Estimated by a model fitted to DFT

orthorhombic hafnium oxide (Pca2₁), (Si_Hf–Nb_Hf) defect complex; ML-predicted hybrid DFT (HSE06); binding energy (positive if they attract) (between neutral defects) 0.17 eV
monoclinic gallium oxide, (Mo_Ga–As_O) defect complex; surrogate hybrid DFT (HSE06); binding energy (positive if they attract) (As_O(+1) + Mo_Ga(+2) → As_O–Mo_Ga(+3)) -0.13 eV
monoclinic zirconia (P2₁/c), (Fᵢ–B_Zr) defect complex; ML-estimated hybrid DFT (HSE06); binding energy (positive if they attract) (Fermi level at the conduction band's bottom) 0.24 eV